Neural-network predictions for known or invented materials (not calculations)

With ML-r2SCAN+U on a learned potential's paths, we obtain for Ni diffusion via vacancies in Ni3(AsO4)2 [P21/c] (ion charge: 2, path: the easiest) a migration barrier of 1.5 eV.

Calculations on Y migration by the vacancy mechanism in Y5Ni2Te2 [Cmce] (path: the easiest) with ML-r2SCAN on a learned potential's paths yield a migration barrier of 0.9 eV.

With ML-r2SCAN on a learned potential's paths, we obtain for Gd migration by the vacancy mechanism in Gd3Ga5O12 [Ia-3d] (charge: 3, path: the easiest) a migration barrier of 3.0 eV.

Calculations on La diffusion via vacancies in La3NbSe7 [Cmcm] (ion charge: 3, path: the easiest) with ML-HSE06 on a learned potential's paths yield a migration barrier of 1.1 eV.

Calculations on C hopping between interstitial positions in ZrC [Fm-3m] (path: the easiest) with ML-r2SCAN on a learned potential's paths yield a migration barrier of 0.6 eV.

Calculations on Ba diffusion via vacancies in Ba2MgTa2Ti2Ge4Rh16 [Imm2] (path: the easiest) with ML-r2SCAN on a learned potential's paths yield a migration barrier of 1.7 eV.

Calculations on Al diffusion via vacancies in ordered Al0.5Ga0.5P [P-4m2] (ion charge: 3, path: the easiest) with ML-HSE06 on a learned potential's paths yield a migration barrier of 1.9 eV.

With ML-r2SCAN on a learned potential's paths, we obtain for Ba diffusion via vacancies in Ba6NiSe [P-31c] (path: the easiest) a migration barrier of 0.5 eV.

Calculations on Ag diffusion via vacancies in AgP3O8 [C2/c] (ion charge: 1, path: the easiest) with ML-r2SCAN on a learned potential's paths yield a migration barrier of 0.8 eV.

Calculations on O diffusion via vacancies in YPu2TlO7 [Fd-3m] (ion charge: -2, path: the easiest) with ML-r2SCAN on a learned potential's paths yield a migration barrier of 0.5 eV.

With ML-HSE06 on a learned potential's paths, we obtain for Ca migration by the vacancy mechanism in Ca2Bi2O5 [P21/c] (charge: 2, path: the easiest) a migration barrier of 1.1 eV.

With ML-r2SCAN on a learned potential's paths, we obtain for Zn diffusion via vacancies in Zn3Ge [Pmmn] (path: the easiest) a migration barrier of 0.3 eV.

Calculations on O migration by the vacancy mechanism in BaAs2Pb3O9 [P63mc] (charge: -2, path: the easiest) with ML-r2SCAN on a learned potential's paths yield a migration barrier of 0.5 eV.

Calculations on Al hopping between interstitial positions in MgAl2 [I4/mcm] (path: the easiest) with ML-r2SCAN on a learned potential's paths yield a migration barrier of 0.2 eV.

Calculations on O migration by the vacancy mechanism in Sr3GeO [Pm-3m] (charge: -2, path: the easiest) with ML-r2SCAN on a learned potential's paths yield a migration barrier of 3.7 eV.

With ML-r2SCAN on a learned potential's paths, we obtain for Ti migration by the vacancy mechanism in Ti5Si3 [I4/mcm] (path: the easiest) a migration barrier of 0.9 eV.

Calculations on O diffusion via vacancies in Tl2SiO3 [P4/n] (ion charge: 2, path: the easiest) with ML-r2SCAN on a learned potential's paths yield a migration barrier of 0.6 eV.

With ML-r2SCAN on a learned potential's paths, we obtain for Na diffusion via vacancies in Na4WO5 [C2/m] (ion charge: 2, path: the easiest) a migration barrier of 0.5 eV.

With ML-HSE06 on a learned potential's paths, we obtain for Li hopping between interstitial positions in Li2TaSbO6 [R3] (ion charge: 1, path: the easiest) a migration barrier of 0.8 eV.

With ML-r2SCAN+rVV10 on a learned potential's paths, we obtain for Cl diffusion via vacancies in Fr2HgCl4 [I4/mmm] (ion charge: 1, path: the easiest) a migration barrier of 0.4 eV.

Calculations on N diffusion via vacancies in C6H5N2Cl [P-1] (ion charge: 1, path: the easiest) with ML-HSE06 on a learned potential's paths yield a migration barrier of 1.0 eV.

With ML-r2SCAN on a learned potential's paths, we obtain for O hopping between interstitial positions in Tm2O2S [P-3m1] (ion charge: -2, path: the easiest) a migration barrier of 0.9 eV.

With ML-HSE06 on a learned potential's paths, we obtain for Cd diffusion via vacancies in ordered Zn0.125Cd0.875Te [F-43m] (ion charge: 2, path: the easiest) a migration barrier of 1.1 eV.

With ML-HSE06 on a learned potential's paths, we obtain for Li hopping between interstitial positions in Li2Cu(NO3)4 [P21/c] (ion charge: 1, path: the easiest) a migration barrier of 0.5 eV.